Machine-learning estimates, not calculations

[estimated r2SCAN+rVV10] rhombohedral Ni₃C(011̄2)/trigonal MgAl₂C₂(101̄1) stack (remark: this method failed a lab check: work of separation): ideal work of separation (W_sep) = 3.27 J/m²
[estimated r2SCAN+rVV10] I4/mcm TiSb2(101) on Fm-3m CaTe(100) (remark: this method failed a lab check: work of separation): ideal work of separation (W_sep) = 0.67 J/m²